# Output of a DFT surrogate for known or invented materials

[ML-HSE06] ferroelectric orthorhombic ZrO₂, Zr-site Ta (remark: further charges may be stable): acceptor ionization energy (0/−) = 5.0 eV
[ML-r2SCAN with HSE06 band edges] Th₅N₄H₈ (C2/c), N self-interstitial (remark: further charges may be stable): acceptor ionization energy (0/−) = 1.2 eV
[ML-r2SCAN with HSE06 band edges] matlockite-type NdOCl, Nd-site Mg (remark: further charges may be stable; 4f levels left out): acceptor ionization energy (0/−) = 1.1 eV
[ML-HSE06] SrHg₂O₂Cl₂ (P2₁/c), Hg-site Li (remark: further charges may be stable): acceptor ionization energy (0/−) = 1.0 eV
[ML-r2SCAN with HSE06 band edges] Ra₃Sc₂O₆ (I4/mmm), Ra-site K (remark: further charges may be stable): acceptor ionization energy (0/−) = 0.4 eV
[ML-r2SCAN+rVV10 with HSE06 band edges] ordered ZnTe₀.₅Se₀.₅ (P4̄m2), Se-site N (remark: further charges may be stable): acceptor ionization energy (0/−) = 0.0 eV
[ML-r2SCAN with HSE06 band edges] Ca₂LaNbO₆ (R3), Nb-site Ti (remark: further charges may be stable): acceptor ionization energy (0/−) = 1.2 eV
[ML-r2SCAN with HSE06 band edges] Li8As2Se (I41md), interstitial Se (remark: further charges may be stable): acceptor ionization energy (0/−) = 1.4 eV
[ML-r2SCAN with HSE06 band edges] Ca₆HfO₈ (Fm3̄m), Hf-site Co (remark: further charges may be stable): acceptor ionization energy (0/−) = 2.5 eV
[ML-r2SCAN with HSE06 band edges] YPO₄ (I4₁/amd), O-site C (remark: further charges may be stable): acceptor ionization energy (0/−) = 4.2 eV
[ML-r2SCAN+rVV10 with HSE06 band edges] AlAs (P6₃mc), Al-site Zn (remark: further charges may be stable): acceptor ionization energy (0/−) = 0.1 eV
[ML-r2SCAN with HSE06 band edges] BaCa2(SO3)2F2 (Cmcm), F vacancy (remark: further charges may be stable): acceptor ionization energy (0/−) = 5.8 eV
[ML-r2SCAN with HSE06 band edges] SrCaAg2P2 (P-3m1), Ca vacancy (remark: further charges may be stable): acceptor ionization energy (0/−) = 0.0 eV
[ML-r2SCAN with HSE06 band edges] ordered Sr₀.₅Ca₁.₅Ge (Pmc2₁), Ca-site Li (remark: further charges may be stable): acceptor ionization energy (0/−) = 0.0 eV
[ML-r2SCAN with HSE06 band edges] YNbO4 (I41/a), Cr on Nb's site (remark: further charges may be stable): acceptor ionization energy (0/−) = 2.8 eV
[ML-r2SCAN with HSE06 band edges] BaGa(BO₃)F₂ (P6₃/m), Ba-site K (remark: further charges may be stable): acceptor ionization energy (0/−) = 1.5 eV
[ML-r2SCAN with HSE06 band edges] YBS3O12 (C2/c), Cu on O's site (remark: further charges may be stable): acceptor ionization energy (0/−) = 4.8 eV
[ML-HSE06] Ca2V2O7 (C2/m), Bi on V's site (remark: further charges may be stable): acceptor ionization energy (0/−) = 2.9 eV
[ML-DD-RSH-CAM] Ba(N3)2 (P21/m), C on N's site (remark: further charges may be stable): acceptor ionization energy (0/−) = 2.9 eV
[ML-HSE06] CuP₂Se (Pbca), Se-site N (remark: further charges may be stable): acceptor ionization energy (0/−) = 0.5 eV
[ML-HSE06] Y₂O₃ (C2/m), O-site Bi (remark: further charges may be stable): acceptor ionization energy (0/−) = 3.3 eV
[ML-DD-RSH-CAM] RbSbIF₃ (P4mm), F vacancy (remark: further charges may be stable): acceptor ionization energy (0/−) = 2.9 eV
[ML-r2SCAN+rVV10 with HSE06 band edges] Si₆O₇Cl₁₀ (P2₁/m), Cl vacancy (remark: further charges may be stable): acceptor ionization energy (0/−) = 4.8 eV